Machine-learning estimates, not calculations

a Ti3B4(001)/Al(110) stack was studied in estimated r²SCAN+rVV10, where its ideal work of separation (W_sep) equals 3.02 J/m^2.

Within estimated r²SCAN+rVV10, a Pt2Si(101)/Bi2S3(100) stack (remark: this method failed a lab check: work of separation) is found to have an ideal work of separation (W_sep) of 0.78 J/m^2.

Within estimated r²SCAN+rVV10, a TbAs(100)/Li(100) stack is found to have an ideal work of separation (W_sep) of 1.36 J/m^2.

Within estimated r²SCAN+rVV10, a Na(110)/NaCl(100) stack (remark: this method failed a lab check: work of separation) is found to have an ideal work of separation (W_sep) of 0.13 J/m^2.